Learned estimates of DFT results

According to ML-r2SCAN meta-GGA, ZrO2 with a W3Pd overlayer (remark: a learned potential made the glass; this method failed a lab check) has an effective work function of 4.16 eV. According to ML-r2SCAN meta-GGA, Pd11Ga2As2 (#227) has a bulk modulus of 169 GPa. At the ML-r2SCAN meta-GGA level, glassy Al-Si-O-N (cation ratio Al:Si = 62:38, N/(N+O) = 0.45) (remark: a learned potential made the glass) shows a static dielectric constant of 8.6. According to ML-r2SCAN meta-GGA, a neutral vacancy on the Pb sublattice in KPb2 (#194) (under lead-rich conditions) has a formation energy of 0.63 eV.